Estimates from a network trained on simulations for real and hypothetical materials

Calculations on a crystalline HfC electrode on Al₂O₃ with ML-DFT (r2SCAN) (remark: a learned potential made the glass; this method failed a lab check) yield an effective workfunction Φ_eff of 4.4 eV.
With ML-r²SCAN+rVV10, we obtain for amorphous Si74B25Mo1 oxide (remark: a learned potential made the glass) a formation energy per atom (E_form) of -2.9 eV per atom.
With ML-DFT (r2SCAN), we obtain for LaS on AlN(10-10) an interfacial energy of 1.8 J m-2.
With an ML model of a learned potential, we obtain for non-crystalline Al₀.₇₈Si₀.₁₇Mg₀.₀₅O₁.₅₆ a density of 2.8 g/cm^3.
Calculations on Ba6CoTe2HI5 (P4/mmm) with ML-r²SCAN+rVV10 yield an enthalpy of formation of -1.7 eV per atom.
With ML-HSE06 with spin–orbit coupling, we obtain for Al0.1875Ga0.8125Sb/Al0.3125Ga0.6875As0.6875Sb0.3125 on AlAs0.25P0.75(001) (remark: this method failed a lab check) a barrier height for electrons going from Al₀.₁₈₇₅Ga₀.₈₁₂₅Sb to Al₀.₃₁₂₅Ga₀.₆₈₇₅As₀.₆₈₇₅Sb₀.₃₁₂₅ of 0.2 eV.
Calculations on Cu₃Bi₅ intermetallic (P4mm) with ML-DFT (r2SCAN) yield an unscreened plasma frequency of 5.6 eV.
With ML-r²SCAN+rVV10 with HSE06 band edges, we obtain for the CaZrO₃(010) (Pnma)/MgCl₂(0001) (P3̄m1) heterojunction, coincidence cell 2 a barrier height for holes going from CaZrO₃ to MgCl₂ of 2.6 eV.
Calculations on C2/c BiO2(100) on P42/mnm GeO2(100) with ML-r²SCAN+rVV10 with HSE06 band edges yield a barrier height for holes going from BiO₂ to GeO₂ of 3.0 eV.
With ML-DFT (r2SCAN), we obtain for a (100)-oriented surface of ZnAl₂SnN₄ (zinc aluminum tin nitride) (P4̄2m) an ionization energy of 5.3 eV.
Calculations on Mn₆SiGeO₁₆ (P4̄2₁m) with ML-hybrid DFT (HSE06) yield an estimated energy band gap of 1.9 eV.
Calculations on a Mg₃Mo electrode on Al₂O₃ with ML-DFT (r2SCAN) (remark: a learned potential made the glass) yield a rigid work of separation of 1.6 J m-2.
Calculations on a (111)-oriented surface of palladium (Pd) with ML-r²SCAN+rVV10 yield a WF of 5.3 eV.
Calculations on a (201̄)-oriented surface of YFeSiO₅ (C2/c) (from the bulk band edges) with ML-DFT (r2SCAN) yield an ionization energy of 6.8 eV.
Calculations on a single Li ↔ Si site swap in LiSi₃ (lithium silicide) (R3̄m) (charge: 0) with ML-DFT (r2SCAN) yield an energy required to interchange two atoms on nearby lattice sites of 1.4 eV.
With ML-DFT (r2SCAN), we obtain for rhodium diselenide (RhSe₂) (Pnma) an enthalpy of formation of -0.5 eV per atom.